Machine-learning estimates, not calculations

surrogate HSE06 run on hexagonal La2O3 in P-3m1, C on La's site next to Zn on La's site (remark: shallow levels aren't counted) finished: ε(0/2−) − Ev = 4.11 eV
ML-predicted HSE06 run on monoclinic HfO2 in #14, C_i–F_i (remark: shallow levels aren't counted) finished: ε(−/3−) − Ev = 3.93 eV
surrogate HSE06 run on alpha-quartz SiO2 in #154, Y_Si–C_i (remark: shallow levels aren't counted) finished: ε(+/0) − Ev = 3.55 eV
ML-estimated HSE06 run on beta-SiC, Cl_C–Fe_Si (remark: shallow levels aren't counted) finished: ε(3+/2+) − Ev = 1.24 eV
ML-estimated HSE06 run on beta-Ga2O3, Fe_Ga–Te_O (remark: shallow levels aren't counted) finished: ε(+/0) − Ev = 1.76 eV
estimated HSE06 run on Ga1 N1, In_Ga–Ta_Ga (remark: shallow levels aren't counted) finished: ε(2+/+) − Ev = 2.5 eV
ML-HSE06 run on α-quartz GeO2, Na_Ge–S_O (remark: shallow levels aren't counted) finished: ε(+/−) − Ev = 2.66 eV
ML-predicted HSE06 run on 2H-MoS2 in P63/mmc, N on S's site next to P on Mo's site (remark: shallow levels aren't counted) finished: ε(0/−) − Ev = 0.56 eV
estimated HSE06 run on monoclinic ZrO2, Va_Zr–Co_i (remark: shallow levels aren't counted) finished: ε(−/2−) − Ev = 2.23 eV
ML-estimated HSE06 run on Hf1 O4 Si1 in #141, Y at the Hf position complexed with interstitial vanadium (remark: shallow levels aren't counted) finished: ε(2−/3−) − Ev = 7.15 eV